Estimates for ideal, clean interfaces

## Ru5Si3(110)/rhombohedral BaTiO3(11-20)
ML-r2SCAN+rVV10 results
remark: this method failed a lab check: work of separation
separation work: 1.63 J/m^2

## Ta3N5(110)/ZnGeN2(010)
ML-r2SCAN+rVV10 results
separation work: 1.69 J/m^2

## hexagonal La(0001)/Cr2O3(0001)
ML-r2SCAN+rVV10 results
remark: this method failed a lab check: work of separation
separation work: 3.06 J/m^2

## Ti3SiC2(10-12)/Ti3AlC(100)
ML-r2SCAN+rVV10 results
separation work: 3.83 J/m^2

## SrMg(110)/hexagonal ZnS(10-10)
ML-r2SCAN+rVV10 results
remark: this method failed a lab check: work of separation
separation work: 1.23 J/m^2

## WN(0001)/Ti2InN(0001)
ML-r2SCAN+rVV10 results
separation work: 6.86 J/m^2

## RuB2(100)/CdTe(111)A
ML-r2SCAN+rVV10 results
remark: this method failed a lab check: work of separation
separation work: 1.18 J/m^2

## P6/mmm HfB2(11-20) on R-3m Bi4Se3(0001)
ML-r2SCAN+rVV10 results
separation work: 1.38 J/m^2

## Mo2B(101)/Sr(10-10)
ML-r2SCAN+rVV10 results
separation work: 2.18 J/m^2

## NbAs(101)/PbBr2(001)
ML-r2SCAN+rVV10 results
remark: this method failed a lab check: work of separation
separation work: 1.02 J/m^2

## Ca(001) on CeO2(110) (fluorite structure)
ML-r2SCAN+rVV10 results
remark: this method failed a lab check: a work of adhesion's change between two substrates
ideal work of separation (W_sep): 2.2 J/m^2

## Pt2Si(100)/SnF4(001)
ML-r2SCAN+rVV10 results
remark: this method failed a lab check: work of separation
separation work: 0.38 J/m^2